Estimates, from a fitted model

For each compound: ML-estimated C13 [GPa]; ML-estimated total thermal conductivity [W/(m K)]; ML-estimated highest Raman-active frequency [cm^-1]; ML-estimated linear thermal expansion coefficient [10⁻⁶/K]
Tb0.9Y0.1: 24.3 6.9 132 11
Nb2Se6Sn: 17.1 1.57 292 13
P5W2 (R-3m, no. 166): 107 15.5 518 6.6
indium(III) chloride: 8.5 1.69 309 30
europium fluorochloride (P4/nmm, no. 129): 40.5 1.92 300 21
BaPtO3: 49.2 4.04 617 11
InAgMo2O8: 80 1.69 910 11
Sr0.95Ge0.05IF: 20.2 1.39 313 27
CeFe2Si2: 70 6.4 408 11